Estimates, from a fitted model

# ML-estimated incompressibility [GPa]; ML-estimated highest optical phonon frequency [meV]; ML-estimated volume per atom [Å³]; ML-estimated Young's modulus [GPa]; ML-estimated thermal conductivity λ [W/(m K)]
Mn3Fe2Si4O13: 122, 130, 11.0, 136, 2.84
As10 O32 P1 Pr1 Tl6: 47.0, 120, 15.4, 62, 1.45
In₀.₅₇Fe₀.₄₃Sb: 62, 25, 24, 82, 3.71
Al2 Fe1 (No. 140): 133, 53, 13.2, 204, 8.1
Ge1 Pt3: 229, 26, 14.8, 160, 1.50
O6 Pb1 Rb1 Si2: 54, 130, 15.4, 81, 1.78
C1 Rh3 (No. 187): 272, 64, 11.9, 238, 23.7
Pb₃Mg₀.₉₈Cu₀.₀₂Nb₂O₉: 101, 100, 13.3, 136, 1.45
Ge1 La1 Rh1: 96, 29, 22, 77, 4.87
In0.539Nb2.88Ta0.12Te4: 74, 34, 25, 92, 1.48
Mn1 P1 Pt1: 136, 48, 14.7, 136, 6.0
O3 S4 (No. 220): 8.8, 110, 20, 15.1, 3.04
Na4 O3 Pb1: 40.0, 58, 16.5, 54, 2.74
HfS₁.₇₃Se₀.₂₇: 39.7, 41, 23, 65, 4.62
V₀.₁₂Cr₀.₈₈O₂: 213, 94, 9.6, 236, 6.0
Al1 Co1 O6 Sm2: 197, 91, 10.7, 260, 3.50